Estimates from a network trained on simulations for real and hypothetical materials (not simulated directly):

Compound & Theory & Remark & W$_{sep}$ [J/m²] \\
\hline
Pb(111)–KCl(001) interface & ML-r2SCAN+rVV10 & this method failed a lab check & 0.23 \\
Sn(100)–LiGaO$_2$(010) interface & ML-r2SCAN+rVV10 & this method failed a lab check & 0.85 \\